Estimates, from a fitted model

Per our discussion, rhombohedral Rb3Au2Cl9 (R-3c, #167) has an ML-estimated a-axis length of 0.95 nm.